Estimated by a model fitted to DFT

Calculations on bcc Li(100) on top of triclinic HfZrO4(101) [baddeleyite (-101)] with ML-estimated r2SCAN+rVV10 (remark: this method failed a lab check: work of separation) yield a work of interfacial separation of 1.6 J/m^2.